Surrogate-model predictions

1. CuPd(110) on Si-ended RuSi(111) (caesium chloride structure): ML-estimated r2SCAN+rVV10 (remark: this method has passed no lab check, and failed one on pairs that react) interfacial cleavage energy 3.69 J/m^2
2. Ti₂InN(0001) [P6₃/mmc] on a NbSe₂(0001) [P6₃/mmc] substrate: ML-estimated r2SCAN+rVV10 work of separation (WoS) 2.96 J/m^2
3. RuB₂(100) [Pmmn] on a Cs₂Se₃(110) [Cmc2₁] substrate: ML-estimated r2SCAN+rVV10 (remark: this method failed a lab check: work of separation) work of separation (WoS) 1.01 J/m^2
4. Hf(0001)/WO₂(111): ML-estimated r2SCAN+rVV10 (remark: this method has passed no lab check, and failed one on pairs that react) interfacial cleavage energy 3.45 J/m^2
5. Ir(111) [Fm3̄m] on a SrPd₅(112̄1) [P6/mmm] substrate: ML-estimated r2SCAN+rVV10 work of separation (WoS) 3.56 J/m^2
6. Ta(100) [Im3̄m] on a La₁₀Si₈O₃(101̄0) [P6/mmm] substrate: ML-estimated r2SCAN+rVV10 work of separation (WoS) 2.88 J/m^2
7. PtSn(101̄1) [P6₃/mmc] on a PaN(111) [Fm3̄m] substrate: ML-estimated r2SCAN+rVV10 work of separation (WoS) 3.84 J/m^2
8. Li(110) [Im3̄m] on a TiPtGe(110) [F4̄3m] substrate: ML-estimated r2SCAN+rVV10 (remark: this method failed a lab check: work of separation) work of separation (WoS) 2.28 J/m^2